Formula  Space group  System  Theory  Remark  Result
SiS2  I-42d  S vacancy  ML-DD-RSH-CAM  further charges may be stable  (0/−1) defect level above the top of the valence band 3.9 eV
Pnma SrCO3(101) on Cc BiScO3(010)  -  -  ML-r2SCAN+rVV10  this method failed a lab check  ideal work of separation (W_sep) 0.9 J m⁻²
Td-MoTe2 contact to single-layer PdS2  -  -  ML-r2SCAN+rVV10  -  Wad (unrelaxed) 0.3 J m⁻²
monoclinic Cr2NaS4  P2/m  -  ML-r2SCAN meta-GGA  -  shear modulus G 25 GPa
monoclinic NaZnPO4 (sodium zinc phosphate)  P2_1/c  Se_O center  ML-r2SCAN with HSE06 band edges  further charges may be stable  (+1/0) defect level above the top of the valence band 1.2 eV
InWO4  Cmmm  (111) surface, from the bulk band edges  ML-HSE06 hybrid DFT  -  ionization energy 5.7 eV
monoclinic Br2S2Ti  C2/m  -  ML-r2SCAN+rVV10  -  estimated band gap Eg 1.2 eV
monoclinic O6SrTi2Zn  C2/c  -  ML-r2SCAN meta-GGA  -  heat of formation -3.0 eV atom⁻¹
CdTe (110)–PdSn interface  -  -  ML-r2SCAN with HSE06 band edges  this method failed a lab check  barrier height ΦBn 0.3 eV
NaBr (100) (Fm-3m)/Ba2BiSbO6 (10-14) (R-3), coincidence cell 2  -  -  ML-r2SCAN+rVV10 with HSE06 band edges  -  ΔEv (NaBr relative to Ba2BiSbO6) -1.3 eV
monoclinic B4Cu7Fe21N32  Cm  neutral V_Fe center, Fe-rich conditions  ML-r2SCAN meta-GGA  -  formation energy 2.2 eV
SrTiO3 (100) (Pm-3m)/TiCoSb (110) (F-43m)  -  -  ML-r2SCAN+rVV10 with HSE06 band edges  -  ΔEv (SrTiO3 relative to TiCoSb) -2.6 eV
GdSiO3  P21/c  -  ML-r2SCAN meta-GGA  -  K0 110 GPa
orthorhombic BaMn3O6  Pnma  -  ML-r2SCAN meta-GGA  -  electron effective mass 6 m_e
orthorhombic AuBaLaSe2Te  Cmcm  T = 300 K  ML-r2SCAN+rVV10  -  lattice contribution to thermal conductivity in the isotopically pure limit 1.1 W/m·K
monoclinic Bi2Cu4OSe3Ti2  P2/m  -  ML-r2SCAN+rVV10  -  heat of formation -0.7 eV atom⁻¹
Ti  P63/mmc  dilute La solute  ML-r2SCAN meta-GGA  -  solution energy referenced to the solute's elemental chemical potential 1.9 eV
BaSc/a-HfSiO4 stack, with 4.5 interfacial O atoms per nm²  -  -  ML-r2SCAN meta-GGA  a learned potential made the glass; this method failed a lab check  eWF 3.5 eV
MgPd (110) (Pm-3m)/Ir3Ge7 (110) (Im-3m) interface  -  -  ML-r2SCAN+rVV10  this method failed a lab check  ideal work of separation (W_sep) 2.4 J m⁻²
hexagonal Hf (hafnium)  P6_3/mmc  dilute limit of Sn doping  ML-r2SCAN meta-GGA  -  solution energy referenced to the solute's elemental chemical potential -0.8 eV
triclinic La8O26Si5SnSr2  P1  (1-10) slab  ML-r2SCAN meta-GGA  -  E_surf 1.0 J m⁻²
Hg in Mo at 450 K  -  -  ML-r2SCAN meta-GGA  -  Gibbs free energy of grain boundary segregation -1.3 eV
interface between Co (0001) and NaTaO3 (120)  -  -  ML-r2SCAN+rVV10 with HSE06 band edges  -  barrier height ΦBn 0.3 eV
crystalline Nb3MoN4/a-HfSiO4 stack  -  -  ML-r2SCAN meta-GGA  a learned potential made the glass; this method failed a lab check  eWF 4.0 eV